{"formula": "CrO₂ (110) (P4₂/mnm)/La₂O₂Se (011̄1) (P3̄m1)", "xc": "ML-r2SCAN+rVV10 with HSE06 band edges", "remark": "this method failed a lab check", "Schottky barrier to the conduction band [eV]": 3.0}
{"formula": "CaCuZn", "sg": "C2/m, #12", "xc": "ML-r²SCAN", "estimated electronic band gap [eV]": 0.0}
{"formula": "Zr₃Zn₃N", "sg": "Fd3̄m, #227", "case": "Zn hopping between interstitial positions, path: the easiest", "xc": "ML-r2SCAN on a learned potential's paths", "diffusion barrier [eV]": 0.4}
{"formula": "film of Pd₃Sn on ZnO (0001̄)", "xc": "ML-r2SCAN with HSE06 band edges", "remark": "this method failed a lab check", "Schottky barrier to the conduction band [eV]": 0.4}
{"formula": "amorphous Mg0.6Hf0.4O1.4 on GaN", "xc": "ML-r2SCAN with hybrid band edges", "remark": "a learned potential made the glass; this method failed a lab check", "electron injection barrier [eV]": 1.6}
{"formula": "NbV₂In", "sg": "P4/mmm, #123", "xc": "ML-r²SCAN", "modulus of rigidity [GPa]": 74}
{"formula": "amorphous Si96La4 oxynitride with 60% N", "xc": "ML-r2SCAN+rVV10", "remark": "a learned potential made the glass", "E-modulus [GPa]": 177}
{"formula": "Pd(001) on Al2SiO5(101) (andalusite structure)", "xc": "ML-r2SCAN+rVV10 with HSE06 band edges", "Schottky barrier to the conduction band [eV]": 3.4}
{"formula": "Ca₁₅Sc₄SiBi₂O₂₆(100) slab", "sg": "Cc, #9", "case": "from the bulk band edges", "xc": "ML-r²SCAN", "VBM depth below vacuum [eV]": 3.9}
{"formula": "Y₂BeTe₄", "sg": "Pnma, #62", "xc": "ML-HSE06", "estimated electronic band gap [eV]": 1.7}
{"formula": "Ba2LiY14Si31", "sg": "P4/nmm", "xc": "ML-r²SCAN", "ΔEf [eV per atom]": -0.6}
{"formula": "La₆AgZn₃", "sg": "P2₁/m, #11", "xc": "ML-r²SCAN", "bulk modulus [GPa]": 40}
{"formula": "a-ZrO₂ with a Mn₃Ta metal gate, with 7 O/nm² at the interface", "xc": "ML-r²SCAN", "remark": "a learned potential made the glass; this method failed a lab check", "WF_eff [eV]": 4.4}
{"formula": "HgCuP₂O₇(100) slab", "sg": "C2/c, #15", "xc": "ML-r²SCAN", "surface formation energy [J/m²]": 0.5}
{"formula": "YSc₆Al₁₉Ir₇", "sg": "P6̄, #174", "case": "Al hopping between interstitial positions, path: the easiest", "xc": "ML-r2SCAN on a learned potential's paths", "diffusion barrier [eV]": 0.9}
{"formula": "TaNbGaB", "sg": "P3̄m1, #164", "xc": "ML-r²SCAN", "resistivity ρ at 300 K [uOhm cm]": 26}
{"formula": "amorphous S63Ge20Sn17 oxide", "xc": "ML-r2SCAN+rVV10", "remark": "a learned potential made the glass", "density (d) [g/cm3]": 3.6}
{"formula": "ZnInGaAs₂S", "sg": "Cm, #8", "xc": "ML-r2SCAN+rVV10", "direction-averaged phonon thermal conductivity of the isotopically pure crystal at 300 K from the Boltzmann transport equation with r2SCAN [W/m-K]": 12}
{"formula": "Ta (110)/GeO₂ (101) (rutile structure)", "xc": "ML-r2SCAN+rVV10", "remark": "this method failed a lab check", "work of separation [J/m²]": 4.2}
{"formula": "LaPd₇", "sg": "P6₃/mmc, #194", "case": "Pd hopping between interstitial positions, path: the easiest", "xc": "ML-r2SCAN on a learned potential's paths", "diffusion barrier [eV]": 0.5}
{"formula": "Pb₃Se₂Br₂", "sg": "C2/m, #12", "xc": "ML-r2SCAN+rVV10", "electron effective mass [m0]": 0.3}
{"formula": "Mg(BF4)F", "sg": "C2/c", "xc": "ML-r²SCAN", "remark": "without LO-TO splitting", "highest-frequency Γ mode without LO–TO splitting [1/cm]": 1112}
{"formula": "scandium(III) sulfide (Sc₂S₃)", "sg": "Ia3̄, #206", "xc": "ML-r2SCAN, without spin-orbit coupling, over all directions", "electron effective mass [m0]": 0.9}
{"formula": "PbGe₄(SeO₄)₆", "sg": "R3̄, #148", "xc": "ML-r²SCAN", "electron effective mass [m0]": 0.6}